ML-r2SCAN+rVV10 gives the AuS bilayer (remark: this method failed a lab check) a work of separation of 0.377 J/m^2.

ML-r2SCAN+rVV10 predicts that 2L-Tl<sub>2</sub>Si<sub>2</sub>O<sub>5</sub>(OH)<sub>4</sub> (SG 1) (remark: this method failed a lab check) has a work of separation of 0.467 J/m^2.

ML-r2SCAN+rVV10 gives the Zr<sub>2</sub>S bilayer (remark: this method failed a lab check) a work of separation of 0.441 J/m^2.

ML-r2SCAN+rVV10 predicts that the Mo<sub>3</sub>AgTe<sub>6</sub> bilayer (remark: this method failed a lab check) has a work of separation of 0.366 J/m^2.

ML-r2SCAN+rVV10 predicts that the As<sub>3</sub>Te<sub>4</sub> bilayer (remark: this method failed a lab check) has a work of separation of 0.363 J/m^2.

ML-r2SCAN+rVV10 gives the TaSeS<sub>3</sub> bilayer (remark: this method failed a lab check) a work of separation of 0.303 J/m^2.

ML-r2SCAN+rVV10 gives the AlSiTe<sub>3</sub> bilayer (remark: this method failed a lab check) a work of separation of 0.246 J/m^2.

ML-r2SCAN+rVV10 predicts that the As<sub>2</sub>O<sub>3</sub> bilayer (remark: this method failed a lab check) has a work of separation of 0.285 J/m^2.

ML-r2SCAN+rVV10 gives the Bi<sub>2</sub>Te<sub>2</sub>Se bilayer (remark: this method failed a lab check) a work of separation of 0.294 J/m^2.

ML-r2SCAN+rVV10 gives the PbBr<sub>2</sub> bilayer (remark: this method failed a lab check) a work of separation of 0.200 J/m^2.

ML-r2SCAN+rVV10 predicts that the Cd<sub>2</sub>AsTe<sub>2</sub> bilayer (remark: this method failed a lab check) has a work of separation of 0.305 J/m^2.

ML-r2SCAN+rVV10 gives the NbTe<sub>4</sub>I bilayer (remark: this method failed a lab check) a work of separation of 0.284 J/m^2.

ML-r2SCAN+rVV10 gives the AgCSeO<sub>3</sub>F<sub>3</sub> bilayer (remark: this method failed a lab check) a work of separation of 0.191 J/m^2.

ML-r2SCAN+rVV10 gives bilayer InSe (remark: this method failed a lab check) a work of separation of 0.240 J/m^2.

ML-r2SCAN+rVV10 predicts that the CuTeS bilayer (remark: this method failed a lab check) has a work of separation of 0.480 J/m^2.

ML-r2SCAN+rVV10 gives the CdF(OH) bilayer (remark: this method failed a lab check) a work of separation of 0.547 J/m^2.